Surrogate-model predictions

α-quartz GeO2 [P3121], La-on-Ge substitution in the first coordination shell of the Cr_i defect
functional: ML-estimated HSE06
binding energy (positive if they attract) (La_Ge(-1) + Cr_i(+1) → La_Ge–Cr_i(0)): 1.37 eV

anatase TiO2 [I41/amd], first-neighbour pair formed by the Ba-on-Ti substitution and Cr at an interstitial site
functional: surrogate HSE06
remark: shallow levels aren't counted
transition level above valence band (+4/+2): 1.35 eV